Within ML-r²SCAN+rVV10, Hg3Se2Br2 (space group C2/m) is found to have a hole mass of 1.11 m_e.

SiN2O7 (space group P-1) was studied in ML-r²SCAN+rVV10, where its hole mass equals 8.3 m_e.